A fitted model's guesses for materials that may not exist:

a-BiAlOxNy (Bi:Al = 75:25, O:N = 41:59) was studied in ML-DFT (r2SCAN) (remark: a learned potential made the glass), where its static dielectric constant equals 24.5.
Within ML-r2SCAN with hybrid band edges, amorphous Ba0.6Zr0.4O0.85N0.37 on InGaAs2 (remark: a learned potential made the glass; this method failed a lab check) is found to have an electron barrier of 1.81 eV.
Within ML-r2SCAN+U and HSE06, VKP₂O₇ (P2₁/c, no. 14) is found to have a static dielectric constant of 7.4.
the (11-20) Sc₉As₂N₈ surface (P-3m1, no. 164) was studied in ML-DFT (r2SCAN), where its surface energy equals 1.61 J/m2.
Within ML-hybrid DFT (HSE06), the (010) KSiPPdSe₅ surface (P-1, no. 2) (from the bulk band edges) is found to have an ionization potential of 5.44 eV.
Ta₁₃LaTeS₂O₃₄ (Pmn2₁, no. 31) was studied in ML-DFT-PBEsol, where its bulk modulus equals 159 GPa.
Within ML-hybrid DFT (HSE06), substitutional F on the Te site in NaCsTe (P4/nmm, no. 129) (remark: further charges may be stable) is found to have a transition level above valence band (+1/0) of 2.24 eV.
Y3Al (Pm-3m) was studied in ML-DFT (r2SCAN), where its formation energy equals -0.20 eV/atom.
amorphous As40Si10Se35Te15 was studied in ML-r2SCAN+D3 (remark: a learned potential made the glass), where its estimated gap without tail states equals 1.52 eV.
Within ML-hybrid DFT (HSE06), the (013) TaInBi₂O₇ surface (Imma, no. 74) (from the bulk band edges) is found to have an ionization potential of 6.40 eV.
Within ML-DFT (r2SCAN), a neutral O vacancy in HfO₂ (P4₂/mnm, no. 136) (oxygen-rich environment) is found to have a formation energy of 7.27 eV.
the (010) Th₄GeBi₃ surface (P2/c, no. 13) was studied in ML-r2SCAN+rVV10, where its surface energy equals 0.99 J/m2.
the Ru(0001)/1L-PtS₂ junction was studied in ML-r2SCAN+rVV10, where its unrelaxed work of separation equals 2.04 J/m².
Within ML-hybrid DFT (HSE06), the (11-1) C₁₂H₇Cl₄NO₂S surface (P-1, no. 2) (from the bulk band edges) is found to have an ionization potential of 6.42 eV.
the (103) Cu₂TlSe₂ surface (I4/mmm, no. 139) was studied in ML-DFT (r2SCAN), where its work function equals 4.85 eV.
Within ML-DFT (r2SCAN), the (0001) Sn₃La₉C₂ surface (P-3m1, no. 164) is found to have a surface energy of 0.69 J/m2.
an amorphous SiO₂/HfO₂ stack with an oxide layer whose cations are 50% lanthanum and 50% titanium was studied in ML-DFT (r2SCAN) (remark: a learned potential made the glass; this method failed a lab check; the HfO2 is largely crystalline), where its threshold shift equals -0.355 V.
the (010) CdBa₂AsP surface (Cmc2₁, no. 36) was studied in ML-DFT (r2SCAN), where its ionization potential equals 2.73 eV.
Interstitial H in Bi₂OS₂ (P4/nmm, no. 129) was studied in an ML model of the study of a defect (r2SCAN+rVV10, against HSE06's band edges) (remark: further charges may be stable), where its defect's formation energy in mid-gap, under the growth that favours it equals 0.53 eV.
ordered Ba₀.₆Ca₀.₄La₃ (Pbam, no. 55) was studied in ML-DFT (r2SCAN), where its plasma frequency equals 1.52 eV.
Hg₂BeTe₃ (Imm2, no. 44) was studied in ML-r2SCAN and r2SCAN+rVV10, where its electronic permittivity equals 10.8.
MoCu₂KCl₈ (P-1, no. 2) was studied in ML-hybrid DFT (HSE06), where its estimated band gap equals 1.29 eV.
Pm-3m YPt3(111) on Ia-3 Y2O3(110) was studied in ML-r2SCAN+rVV10 with HSE06 band edges (remark: this method failed a lab check), where its electron barrier equals 2.12 eV.
the (111) Sr₂B₂O₅ surface (Cc, no. 9) (from the bulk band edges) was studied in ML-hybrid DFT (HSE06), where its ionization potential equals 6.14 eV.
the (0001) HoCsTe₂ surface (P6₃/mmc, no. 194) was studied in ML-r2SCAN+rVV10 (remark: 4f levels left out), where its ionization potential equals 1.58 eV.
Within ML-DFT (r2SCAN), GaMgSiN₃ (Pna2₁, no. 33) is found to have an electron effective mass of 0.31 m_e.
Within ML-hybrid DFT (HSE06), Sc₃RbO₅ (Pnma, no. 62) is found to have an electronic permittivity of 3.51.
a film of In(001) (I4/mmm) on SnSe₂(0001) (P-3m1) was studied in ML-r2SCAN+rVV10 with HSE06 band edges (remark: this method failed a lab check), where its electron barrier equals 0.17 eV.
Ag2SiO3 (Aem2) was studied in ML-DFT (r2SCAN), where its electronic permittivity by r2SCAN equals 4.10.
amorphous Zn46Si38Ge16 oxide was studied in ML-r2SCAN+rVV10 (remark: a learned potential made the glass), where its formation energy equals -2.22 eV/atom.
AgHf₂C (P-1, no. 2) was studied in ML-DFT (r2SCAN), where its formation energy equals -0.56 eV/atom.
GeTc₂O₆ (P-31m, no. 162) was studied in ML-DFT (r2SCAN), where its formation energy equals -1.68 eV/atom.